Estimates from a network trained on simulations for possibly hypothetical materials.

Compound, Functional, Remark, Estimated Tauc band gap [eV]
amorphous Hf60Ta33Al7 oxide, ML-r²SCAN with HSE06's shift, a learned potential made the glass; this method failed a lab check, 4.93
non-crystalline Al36.2Sr9.4Si4O8.1N42.4, ML-r²SCAN with HSE06's shift, a learned potential made the glass; this method failed a lab check, 3.71
non-crystalline Ti16.7Si16Ca4.5O49N13.8, ML-r²SCAN with HSE06's shift, a learned potential made the glass; this method failed a lab check, 3.69
non-crystalline Si35.08Zr0.72O49.44N14.77, ML-r²SCAN with HSE06's shift, a learned potential made the glass; this method failed a lab check, 4.96
amorphous Si47La33Pb20 oxide, ML-r²SCAN with HSE06's shift, a learned potential made the glass; this method failed a lab check, 4.36
amorphous Si75Ba25 oxynitride with 15% N, ML-r²SCAN with HSE06's shift, a learned potential made the glass; this method failed a lab check, 5.50
non-crystalline Ga13.1Sn11.3Si6.2In5.8O63.5, ML-r²SCAN with HSE06's shift, a learned potential made the glass; this method failed a lab check, 2.96
non-crystalline Ba26.8In18.6O54.6, ML-r²SCAN with HSE06's shift, a learned potential made the glass; this method failed a lab check, 3.03